Approximate values from a learned model for known or invented materials (not calculations):

Formula, Symmetry, Functional, Shear elastic modulus [GPa]
NiPd3Te, I4/mmm, ML-DFT-r2SCAN, 36.7